Estimated by a model fitted to DFT

ML-predicted r2SCAN+rVV10 gives Pm-3m SrTiO3(100) on P-3m1 MgBe2N2(10-11) a W_sep of 1.04 J m-2.
ML-predicted r2SCAN+rVV10 gives the NbB2(10-11)/Pa(110) interface a W_sep of 3.59 J m-2.
ML-predicted r2SCAN+rVV10 gives the Ti8C5(01-12)/SrTiN2(001) interface (remark: this method failed a lab check: work of separation) a W_sep of 0.9 J m-2.
ML-predicted r2SCAN+rVV10 gives I4/mmm TiAl3(112) on P63/mmc AuSn(0001) a W_sep of 2.57 J m-2.
ML-predicted r2SCAN+rVV10 gives the NbPd3(112)/CdAs2(100) interface (remark: this method failed a lab check: work of separation) a W_sep of 1.82 J m-2.
ML-predicted r2SCAN+rVV10 predicts that Fd-3m YNi2(110) on Fd-3m ZnAl2S4(110) (remark: this method failed a lab check: work of separation) has a W_sep of 2.37 J m-2.
ML-predicted r2SCAN+rVV10 predicts that the WSi2(101)/ZrSi2(021) interface has a W_sep of 2.78 J m-2.
ML-predicted r2SCAN+rVV10 gives the Ag3Sn(100)/MoSe2(0001) interface (remark: this method failed a lab check: work of separation) a W_sep of 0.52 J m-2.
ML-predicted r2SCAN+rVV10 predicts that Fm-3m Pt(111) on R-3m RbHoS2(0001) (remark: this method failed a lab check: work of separation) has a W_sep of 0.45 J m-2.
ML-predicted r2SCAN+rVV10 predicts that the TiAl3(112)/Pd3B(001) interface has a W_sep of 3.62 J m-2.
ML-predicted r2SCAN+rVV10 gives the TmAu(110)/ScSe(100) interface a W_sep of 1.32 J m-2.
ML-predicted r2SCAN+rVV10 gives a Ce(111)/W5Si3(101) stack (remark: this method has passed no lab check, and failed one on pairs that react) a W_sep of 3.39 J m-2.
ML-predicted r2SCAN+rVV10 gives Pm-3n Cr3Si(100) on Pm-3m YZn(100) a W_sep of 3.41 J m-2.
ML-predicted r2SCAN+rVV10 gives the SrPd5(10-10)/Ni3B(001) interface a W_sep of 4.39 J m-2.
ML-predicted r2SCAN+rVV10 predicts that the V(110)/HfSe3(001) interface (remark: this method failed a lab check: work of separation) has a W_sep of 2.58 J m-2.
ML-predicted r2SCAN+rVV10 gives the HgIn(11-20)/Ni(111) interface a W_sep of 2.45 J m-2.
ML-predicted r2SCAN+rVV10 predicts that the Ta2Ni(110)/MoP(10-10) interface has a W_sep of 4.52 J m-2.
ML-predicted r2SCAN+rVV10 predicts that the IrGe4(0001)/Ge(111) interface (remark: this method failed a lab check: work of separation) has a W_sep of 1.91 J m-2.
ML-predicted r2SCAN+rVV10 predicts that the YIr2(110)/HfO2(010) [Pbca] interface (remark: this method failed a lab check: work of separation) has a W_sep of 1.87 J m-2.
ML-predicted r2SCAN+rVV10 predicts that Pm-3m TaIr3(110) on Fm-3m KBr(110) (remark: this method failed a lab check: work of separation) has a W_sep of 0.8 J m-2.
ML-predicted r2SCAN+rVV10 gives the NaLuS2(0001)/HfSe2(0001) interface a W_sep of 0.41 J m-2.
ML-predicted r2SCAN+rVV10 gives the SrSn(001)/YCo5(11-21) interface a W_sep of 2.17 J m-2.
ML-predicted r2SCAN+rVV10 predicts that I4/mcm Zr2Si(101) on P4/mmm TaRu(101) has a W_sep of 3.87 J m-2.
ML-predicted r2SCAN+rVV10 predicts that the LaPt2(111)/ScPd3(100) interface has a W_sep of 3.14 J m-2.